RbAl2I6 (C2/c) by ML-r²SCAN+rVV10 => cohesive energy with SOC 2.60 eV per atom
Al2Ni5Au5 (C2/m) by ML-r²SCAN => cohesive energy with SOC 4.19 eV per atom
CaPtNO6 (P312) by ML-r²SCAN => cohesive energy with SOC 4.29 eV per atom
Ta4Mo3Mn (P4/mmm) by ML-r²SCAN => cohesive energy with SOC 6.44 eV per atom
Ba3HfSeI2O3 (C2/m) by ML-r²SCAN+rVV10 => cohesive energy with SOC 5.46 eV per atom
V6Fe2Au (Immm) by ML-r²SCAN => cohesive energy with SOC 4.53 eV per atom
CdZn2F6 (Pm) by ML-r²SCAN+rVV10 => cohesive energy with SOC 3.66 eV per atom
Ag6WF12 (R-3) by ML-r²SCAN => cohesive energy with SOC 3.63 eV per atom
MgSbAsSe3O3 (P-1) by ML-r²SCAN => cohesive energy with SOC 3.68 eV per atom
Zr2AgAu (P4/mmm) by ML-r²SCAN => cohesive energy with SOC 4.78 eV per atom
Pr2Th3 (R-3m) by ML-r²SCAN => cohesive energy with SOC 4.77 eV per atom
Mg2PdAu5 (Pbam) by ML-r²SCAN => cohesive energy with SOC 3.65 eV per atom
BiAuSeS (R3m) by ML-r²SCAN+rVV10 => cohesive energy with SOC 3.00 eV per atom
Ca2MgAu4Al3 (P-4m2) by ML-r²SCAN => cohesive energy with SOC 3.76 eV per atom
Mg4Zn4Ni3Ir4Pd (Cmme) by ML-r²SCAN => cohesive energy with SOC 3.82 eV per atom
Cr2NiIr2 (C2/m) by ML-r²SCAN => cohesive energy with SOC 5.03 eV per atom
ZnSiS3 (Pnma) by ML-r²SCAN+rVV10 => cohesive energy with SOC 3.91 eV per atom
Ir3CuAg2 (P-3m1) by ML-r²SCAN => cohesive energy with SOC 4.66 eV per atom
Ca2BiP (P63/mmc) by ML-r²SCAN => cohesive energy with SOC 3.37 eV per atom
SrBi2As (C2/m) by ML-r²SCAN+rVV10 => cohesive energy with SOC 2.80 eV per atom
Sn2O(TeO3) (P212121) by ML-r²SCAN => cohesive energy with SOC 4.05 eV per atom
Tl2ZnCl4 (Pnma) by ML-r²SCAN+rVV10 => cohesive energy with SOC 2.73 eV per atom
Pa2Ga4Al3Ge (P-4m2) by ML-r²SCAN => cohesive energy with SOC 3.93 eV per atom
C6H18MgN4Se3Sn (P-1) by ML-r²SCAN+rVV10 => cohesive energy with SOC 3.89 eV per atom
ZrIrAl (Cmcm) by ML-r²SCAN => cohesive energy with SOC 6.20 eV per atom
Mg3MoCu4 (P4/mmm) by ML-r²SCAN => cohesive energy with SOC 3.27 eV per atom
Ag7SnGe2 (Cmmm) by ML-r²SCAN => cohesive energy with SOC 2.98 eV per atom
Hf3TiS8 (R-3m) by ML-r²SCAN+rVV10 => cohesive energy with SOC 5.72 eV per atom
La2Sc13Zn9Ga6Cu2 (R-3m) by ML-r²SCAN => cohesive energy with SOC 3.55 eV per atom
Zr3Hf3GaRh2 (P-62m) by ML-r²SCAN => cohesive energy with SOC 5.94 eV per atom
Sc8Ag2In (C2/m) by ML-r²SCAN => cohesive energy with SOC 3.83 eV per atom
CoBiSb3Se7 (C2) by ML-r²SCAN+rVV10 => cohesive energy with SOC 3.04 eV per atom